Machine-learning estimates:

[ML-r2SCAN+rVV10 with HSE06 band edges] R-3m KHoS2 (10-14)/P4_2/nmc ZrO2 (101) (remark: 4f levels left out): E_v(film) - E_v(substrate) = 2.28 eV
[ML-r2SCAN+rVV10 with HSE06 band edges] F-43m ZnTe (110)/R-3m KPrS2 (0001) (remark: 4f levels left out): E_v(film) - E_v(substrate) = -1.58 eV